The (111) surface of tetragonal Y3Al2F (space group P4/nmm, no. 129) was studied in ML-DFT (r2SCAN), where its work function Φ equals 3.33 eV. Within ML-DFT (r2SCAN), largely disordered AlHf on amorphous ZrO2 (remark: a learned potential made the glass; this method failed a lab check) is found to have an eWF of 3.66 eV. Within ML-r2SCAN+rVV10, Ta2O5(100) (B-type pentoxide type) with a Co(0001) overlayer (remark: this method failed a lab check) is found to have a reversible work per unit area to separate the interface into two free surfaces of 1.18 J m-2. The (110) surface of monoclinic Nb2V4Ga3N3 (space group C2/c, no. 15) was studied in ML-DFT (r2SCAN), where its work function Φ equals 3.85 eV. Within ML-r2SCAN+rVV10 with HSE06 band edges, monolayer HfSe2 on Hf(10-10) (remark: this method failed a lab check) is found to have an electron barrier height of 0.26 eV. tetragonal MnGa2S4 (space group I-4, no. 82) was studied in ML-r2SCAN and PBEsol+U, where its ε_∞ equals 5.76. Within ML-DFT (r2SCAN), tetragonal Zr2CuSn (space group I4/mmm, no. 139) is found to have an estimated VBM–CBM gap of 0.00 eV. orthorhombic Mg3UN4 (space group Fmm2, no. 42) was studied in ML-hybrid DFT (HSE06), where its estimated VBM–CBM gap equals 2.52 eV. Within ML-r2SCAN with HSE06 band edges, a Ce-on-Bi substitution in Bi3(TeO6)(BO3) (space group P63) (under the most favorable growth conditions for the defect) (remark: further charges may be stable) is found to have a formation energy (E_F = E_g/2) of 0.59 eV. Within ML-r2SCAN+rVV10, the (213) surface of tetragonal Ca4LaBiTe4 (space group I4/m, no. 87) is found to have an IP of 4.14 eV. Within ML-DFT (r2SCAN), the WSi2/4H-SiC(0001) contact is found to have an interfacial energy of 2.44 J m-2. Within ML-DFT (r2SCAN), orthorhombic HfRh3In2 (space group Cmmm, no. 65) is found to have a free-carrier plasma frequency of 3.66 eV. I_i in triclinic RbSbIF3 (space group P-1, no. 2) was studied in ML-hybrid DFT (HSE06) (remark: further charges may be stable), where its ε(-1/0) − E_v equals 1.52 eV. Within ML-r2SCAN with HSE06 band edges, the Er3Si5/diamond(100) contact (remark: this method failed a lab check; 4f levels left out) is found to have an electron barrier height of 4.38 eV. Within ML-r2SCAN+rVV10, TiO2(112) [I41/amd] on top of K3AuO(110) [Pm-3m] (remark: this method failed a lab check) is found to have a work per unit area to separate the interface into two free surfaces of 0.58 J m-2. largely disordered Al3Mg on amorphous ZrO2 was studied in ML-DFT (r2SCAN) (remark: a learned potential made the glass), where its work of separation W_sep without relaxation equals 2.28 J m-2.